These calculated values have been blurred a little, so none is exact

Crystal & Symmetry & Case & Functional & Remark & Result \\
\hline
monoclinic ZrO2 & P21/c & Hf on Zr's site next to La on Zr's site & approximate HSE & - & (-1/0) defect level above the top of the valence band 0.81 eV \\
h-BN & P63/mmc & Be on B's site next to a vacancy of B & approximate HSE & Be_B–v_B(-3) may not be converged; Be_B–v_B can rearrange into a lower defect & (-3/-2) defect level above the top of the valence band 5.17 eV \\